Approximate values: calculated results with some random noise added.

Note on N_i–As_N in GaN (remark: As_N–N_i(+3) has rearranged away from the named sites): transition level above valence band (+3/+1) with approximate hybrid DFT (HSE06) is 1.7 eV.
Estimated transition level above valence band (0/-1) for Re_W in 2H-WS2 (P6_3/mmc) (remark: the donor level of Re_W is probably too deep) (approximate DFT (r2SCAN)): 1.15 eV.
If approximate PBE0 is used for Sc_Zr–N_O in monoclinic ZrO2 (P2_1/c), the resulting transition level above valence band (+2/+1) is 2.41 eV.
The table lists the approximate DFT (r2SCAN) transition level above valence band (+1/0) for Si_Hf–La_Hf in zircon-type HfSiO4 (remark: the host may rearrange around La_Hf–Si_Hf(+1)) as about 0.42 eV.
For the transition level above valence band (0/-1) for F_O–B_Mg in MgO (remark: B_Mg–F_O can rearrange into a lower defect), the approximate hybrid DFT (HSE06) value is about 6.03 eV.
